{"compound": "C10H8CdIn2O2S2", "space_group": "P2_1/c, monoclinic", "method": "ML-r²SCAN+rVV10", "cohesive energy [eV/atom]": 4.85}
{"compound": "Tm4NbS4", "space_group": "R-3", "method": "ML-r²SCAN", "cohesive energy [eV/atom]": 5.83}
{"compound": "Mo2HgN2", "space_group": "I4/m", "method": "ML-r²SCAN+rVV10", "cohesive energy [eV/atom]": 4.64}
{"compound": "KPa2F9", "space_group": "P6/mmm", "method": "ML-r²SCAN", "cohesive energy [eV/atom]": 5.75}
{"compound": "Ta3W2O15", "space_group": "R-3, rhombohedral", "method": "ML-r²SCAN+rVV10", "cohesive energy [eV/atom]": 6.73}
{"compound": "Sr2AlSbTe5", "space_group": "Cmc21", "method": "ML-r²SCAN+rVV10", "cohesive energy [eV/atom]": 3.64}
{"compound": "NbMn7C", "space_group": "P4/mmm, tetragonal", "method": "ML-r²SCAN", "cohesive energy [eV/atom]": 4.10}
{"compound": "Y5Ge3C", "space_group": "P63/mcm", "method": "ML-r²SCAN", "cohesive energy [eV/atom]": 5.28}
{"compound": "CsHg4P3", "space_group": "Cmcm, orthorhombic", "method": "ML-r²SCAN", "cohesive energy [eV/atom]": 1.76}
{"compound": "Cu2Bi4Sb2P6Au", "space_group": "C2/m", "method": "ML-r²SCAN+rVV10", "cohesive energy [eV/atom]": 3.27}
{"compound": "Zr2B", "space_group": "I4/m, tetragonal", "method": "ML-r²SCAN", "cohesive energy [eV/atom]": 6.32}
{"compound": "C10H11N3O2Se", "space_group": "Cc, monoclinic", "method": "ML-r²SCAN+rVV10", "cohesive energy [eV/atom]": 4.80}
{"compound": "Sr2Rh3As3", "space_group": "Immm, orthorhombic", "method": "ML-r²SCAN", "cohesive energy [eV/atom]": 4.45}
{"compound": "Ba5SrCa6", "space_group": "Cm", "method": "ML-r²SCAN", "cohesive energy [eV/atom]": 1.99}
{"compound": "YVSe2", "space_group": "R-3m", "method": "ML-r²SCAN", "cohesive energy [eV/atom]": 4.88}
{"compound": "K2Sc2HfSe6", "space_group": "C2/m, monoclinic", "method": "ML-r²SCAN", "cohesive energy [eV/atom]": 4.68}
{"compound": "Ag2NiSnS4", "space_group": "I-4, tetragonal", "method": "ML-r²SCAN+rVV10", "cohesive energy [eV/atom]": 3.68}
{"compound": "BiWO4Cl", "space_group": "P21/c", "method": "ML-r²SCAN+rVV10", "cohesive energy [eV/atom]": 5.33}
{"compound": "La3NbN4", "space_group": "Pmn2_1, orthorhombic", "method": "ML-r²SCAN", "cohesive energy [eV/atom]": 6.13}
{"compound": "Cu2Ag4Ir2Rh", "space_group": "Pmm2, orthorhombic", "method": "ML-r²SCAN", "cohesive energy [eV/atom]": 4.19}
{"compound": "NbPa2TaO8", "space_group": "F222, orthorhombic", "method": "ML-r²SCAN", "cohesive energy [eV/atom]": 7.48}
{"compound": "K2U2TiS6", "space_group": "C2/m, monoclinic", "method": "ML-r²SCAN+rVV10", "cohesive energy [eV/atom]": 5.12}
{"compound": "Mn7Cu8Te3PSe11", "space_group": "P4/mmm, tetragonal", "method": "ML-r²SCAN", "cohesive energy [eV/atom]": 3.53}
{"compound": "SrBi6O4(PO4)4", "space_group": "I-42m, tetragonal", "method": "ML-r²SCAN", "cohesive energy [eV/atom]": 4.85}